Predictions of a model fitted to DFT for possibly hypothetical materials (not calculations)

Mg2FeCo2 [Immm, #71] was studied in ML-DFT-r2SCAN, where its lowest free-carrier plasma energy equals 3.79 eV. MgNi3Ge2 [P6/mmm, #191] was studied in ML-DFT-r2SCAN, where its lowest free-carrier plasma energy equals 3.52 eV. Within ML-DFT-r2SCAN, Ca2Pd5Fe [R3m, #160] is found to have a lowest free-carrier plasma energy of 2.59 eV. Within ML-DFT-r2SCAN, Sc3Al2Co18B16 [P3, #143] is found to have a lowest free-carrier plasma energy of 1.17 eV.